ML-r²SCAN+rVV10 gives ML GaTe/Mg(10-10) a rigid work of separation of 0.32 J/m^2. ML-r²SCAN+rVV10 predicts that ML α-In2Se3 (octahedral In down)/Ti3C2Cl2 has a rigid work of separation of 0.25 J/m^2. ML-r²SCAN+rVV10 predicts that ML HfSe2/NbS2 has a rigid work of separation of 0.27 J/m^2. ML-r²SCAN+rVV10 predicts that monolayer PdSe2 on NbSe2 has a rigid work of separation of 0.30 J/m^2. ML-r²SCAN+rVV10 predicts that ML ZrS3/Al(110) has a rigid work of separation of 1.38 J/m^2. ML-r²SCAN+rVV10 gives monolayer BiOI on IrO2(110) a rigid work of separation of 0.72 J/m^2. ML-r²SCAN+rVV10 gives monolayer SnS on VSe2 a rigid work of separation of 0.37 J/m^2. ML-r²SCAN+rVV10 gives ML GeS/As(01-12) a rigid work of separation of 0.40 J/m^2. ML-r²SCAN+rVV10 predicts that monolayer Bi2Se3 on Cr(110) has a rigid work of separation of 5.02 J/m^2. ML-r²SCAN+rVV10 gives ML Sb2Te3/Zn(0001) a rigid work of separation of 0.49 J/m^2. ML-r²SCAN+rVV10 predicts that ML ZrS3/TaS2 has a rigid work of separation of 0.28 J/m^2. ML-r²SCAN+rVV10 gives monolayer ZrSe2 on Rh(100) a rigid work of separation of 1.70 J/m^2. ML-r²SCAN+rVV10 gives ML WSi2N4/Ni(111) a rigid work of separation of 0.51 J/m^2. ML-r²SCAN+rVV10 gives ML α-In2Se3 (octahedral In down)/Co(10-10) a rigid work of separation of 3.11 J/m^2. ML-r²SCAN+rVV10 gives ML MoSSe (Se side down)/Ta2Se a rigid work of separation of 0.34 J/m^2. ML-r²SCAN+rVV10 predicts that ML Bi2Se3/Pb(100) has a rigid work of separation of 0.41 J/m^2. ML-r²SCAN+rVV10 predicts that ML ZrS2/Ir(110) has a rigid work of separation of 2.36 J/m^2. ML-r²SCAN+rVV10 gives ML PtSe2/HfSiS a rigid work of separation of 0.30 J/m^2. ML-r²SCAN+rVV10 predicts that ML BiOBr/PtTe has a rigid work of separation of 0.24 J/m^2. ML-r²SCAN+rVV10 predicts that monolayer WS2 on graphite has a rigid work of separation of 0.34 J/m^2. ML-r²SCAN+rVV10 gives ML MoSi2N4/Pb(111) a rigid work of separation of 0.32 J/m^2. ML-r²SCAN+rVV10 gives ML α-In2Se3 (octahedral In down)/Ru(0001) a rigid work of separation of 2.13 J/m^2. ML-r²SCAN+rVV10 gives ML WSe2/W(110) a rigid work of separation of 1.26 J/m^2. ML-r²SCAN+rVV10 predicts that monolayer α-In2Se3 (octahedral In down) on Ga(010) has a rigid work of separation of 1.82 J/m^2. ML-r²SCAN+rVV10 gives monolayer GaSe on ZrC(100) a rigid work of separation of 0.48 J/m^2. ML-r²SCAN+rVV10 gives ML BiOBr/Os(10-10) a rigid work of separation of 0.64 J/m^2. ML-r²SCAN+rVV10 gives ML Bi2Se3/Rh(110) a rigid work of separation of 3.55 J/m^2. ML-r²SCAN+rVV10 gives ML ZrS2/ZrSiSe a rigid work of separation of 0.26 J/m^2. ML-r²SCAN+rVV10 predicts that ML HfSe2/Cu(111) has a rigid work of separation of 0.88 J/m^2. ML-r²SCAN+rVV10 predicts that ML PdSe2/Pd(110) has a rigid work of separation of 1.90 J/m^2. ML-r²SCAN+rVV10 gives ML GeSe/Sb(0001) a rigid work of separation of 0.36 J/m^2. ML-r²SCAN+rVV10 gives ML BiOBr/Hf(10-10) a rigid work of separation of 1.06 J/m^2.